Properties predicted by machine learning for known or invented materials (not calculations).

Q: What does ML-r2SCAN meta-GGA give for AgB4Bi (space group C2/m)?
A: The unscreened plasma energy (minimum over polarisation directions) is 2.25 eV.

Task: estimate the ML-r2SCAN meta-GGA result for PtCu₄Au₄ (space group I4/mmm, No. 139).
Answer: unscreened plasma energy (minimum over polarisation directions) 6.31 eV

Task: estimate the ML-r2SCAN meta-GGA result for FeZn₂GeSi (space group I4mm, No. 107).
Answer: unscreened plasma energy (minimum over polarisation directions) 2.41 eV

Task: estimate the ML-r2SCAN meta-GGA result for Pt₂GaSi (space group Cmcm, No. 63).
Answer: unscreened plasma energy (minimum over polarisation directions) 4.54 eV

Q: What does ML-r2SCAN meta-GGA give for CuInAu4 (space group C2/m)?
A: The unscreened plasma energy (minimum over polarisation directions) is 7.21 eV.

Task: estimate the ML-r2SCAN meta-GGA result for BaCu2Au3 (space group P6/mmm).
Answer: unscreened plasma energy (minimum over polarisation directions) 4.76 eV

Q: What does ML-r2SCAN meta-GGA give for Y5Hf6Cu11Si2Pd2 (space group P1)?
A: The unscreened plasma energy (minimum over polarisation directions) is 1.67 eV.

Q: What does ML-r2SCAN meta-GGA give for Zr₃Cu (space group P4/mmm, No. 123)?
A: The unscreened plasma energy (minimum over polarisation directions) is 3.05 eV.

Task: estimate the ML-r2SCAN meta-GGA result for SrHfGa₂Pd₂Rh₂ (space group F4̄3m, No. 216).
Answer: unscreened plasma energy (minimum over polarisation directions) 3.65 eV

Q: What does ML-r2SCAN meta-GGA give for Ti₅AgGe₃MoPd₁₄ (space group I4̄m2, No. 119)?
A: The unscreened plasma energy (minimum over polarisation directions) is 1.60 eV.

Q: What does ML-r2SCAN meta-GGA give for Ca₃Al₂Ga₂ (space group Immm, No. 71)?
A: The unscreened plasma energy (minimum over polarisation directions) is 2.11 eV.

Task: estimate the ML-r2SCAN+rVV10 result for La₆GaSn₃SbSe₄ (space group C2/m, No. 12).
Answer: unscreened plasma energy (minimum over polarisation directions) 1.18 eV

Task: estimate the ML-r2SCAN meta-GGA result for Ba2YGe3Sn4 (space group P-4m2).
Answer: unscreened plasma energy (minimum over polarisation directions) 1.92 eV

Q: What does ML-r2SCAN meta-GGA give for Hf₃CoZn₂Al₃ (space group P6̄2m, No. 189)?
A: The unscreened plasma energy (minimum over polarisation directions) is 2.46 eV.

Q: What does ML-r2SCAN meta-GGA give for La₉GaSn₂ (space group P6̄2m, No. 189)?
A: The unscreened plasma energy (minimum over polarisation directions) is 2.19 eV.

Task: estimate the ML-r2SCAN meta-GGA result for ScTa₆C₃S₆ (space group C2/m, No. 12).
Answer: unscreened plasma energy (minimum over polarisation directions) 1.26 eV

Q: What does ML-r2SCAN meta-GGA give for Mg₅Ag₄Au (space group P4/mmm, No. 123)?
A: The unscreened plasma energy (minimum over polarisation directions) is 7.91 eV.

Task: estimate the ML-r2SCAN meta-GGA result for LaGa₆Al₆ (space group Immm, No. 71).
Answer: unscreened plasma energy (minimum over polarisation directions) 5.92 eV

Task: estimate the ML-r2SCAN meta-GGA result for La₂Rh₃CuF₄ (space group P4̄m2, No. 115).
Answer: unscreened plasma energy (minimum over polarisation directions) 0.18 eV

Q: What does ML-r2SCAN meta-GGA give for BaFe₂GeSi (space group I4mm, No. 107)?
A: The unscreened plasma energy (minimum over polarisation directions) is 1.46 eV.

Task: estimate the ML-r2SCAN meta-GGA result for NbNiB₂ (space group Amm2, No. 38).
Answer: unscreened plasma energy (minimum over polarisation directions) 3.28 eV

Q: What does ML-r2SCAN meta-GGA give for Sr₄Ag₃Cu₂ (space group P3̄m1, No. 164)?
A: The unscreened plasma energy (minimum over polarisation directions) is 3.08 eV.

Q: What does ML-r2SCAN meta-GGA give for Cu₂As (space group P6̄2m, No. 189)?
A: The unscreened plasma energy (minimum over polarisation directions) is 4.67 eV.

Q: What does ML-r2SCAN meta-GGA give for V4Ni5SbMo2Pt4 (space group Cm)?
A: The unscreened plasma energy (minimum over polarisation directions) is 1.92 eV.

Task: estimate the ML-r2SCAN meta-GGA result for Sc₃Ga₂Cu₅Ag (space group P3̄1m, No. 162).
Answer: unscreened plasma energy (minimum over polarisation directions) 3.41 eV

Q: What does ML-r2SCAN meta-GGA give for Ba₄Ag₃Si₂₀ (space group R3c, No. 161)?
A: The unscreened plasma energy (minimum over polarisation directions) is 1.22 eV.

Task: estimate the ML-r2SCAN+rVV10 result for Y₄BiPTe₂ (space group I222, No. 23).
Answer: unscreened plasma energy (minimum over polarisation directions) 2.64 eV

Task: estimate the ML-r2SCAN+rVV10 result for Sr2Pd2SbAs (space group P-6m2).
Answer: unscreened plasma energy (minimum over polarisation directions) 1.10 eV

Task: estimate the ML-r2SCAN meta-GGA result for Y₄RuGe₈ (space group Pmm2, No. 25).
Answer: unscreened plasma energy (minimum over polarisation directions) 1.62 eV

Q: What does ML-r2SCAN meta-GGA give for La4Nb3PdPt3W (space group P63/mmc)?
A: The unscreened plasma energy (minimum over polarisation directions) is 2.22 eV.

Task: estimate the ML-r2SCAN meta-GGA result for FeNi₂Al (space group P4₂/mmc, No. 131).
Answer: unscreened plasma energy (minimum over polarisation directions) 5.64 eV

Task: estimate the ML-r2SCAN meta-GGA result for Sr2Zn4SnAu3 (space group P-4m2).
Answer: unscreened plasma energy (minimum over polarisation directions) 2.80 eV